Values estimated by a neural network for real and hypothetical materials (not calculations):

ML-HSE06 + SOC predicts that the junction between GeSn (Sn content 6.25%) and In<sub>0.625</sub>Ga<sub>0.375</sub>As<sub>0.4375</sub>Sb<sub>0.5625</sub>, pseudomorphic on InP(001) (remark: this method failed a lab check) has a conduction-band offset (In<sub>0.625</sub>Ga<sub>0.375</sub>As<sub>0.4375</sub>Sb<sub>0.5625</sub> minus Ge<sub>0.9375</sub>Sn<sub>0.0625</sub>) of 0.15 eV.
ML-HSE06 + SOC gives the junction between In<sub>0.8125</sub>Ga<sub>0.1875</sub>As<sub>0.3125</sub>P<sub>0.6875</sub> and InAsP (P content 93.75%), pseudomorphic on InP(001) (remark: this method failed a lab check) a conduction-band offset (InAs<sub>0.0625</sub>P<sub>0.9375</sub> minus In<sub>0.8125</sub>Ga<sub>0.1875</sub>As<sub>0.3125</sub>P<sub>0.6875</sub>) of 0.08 eV.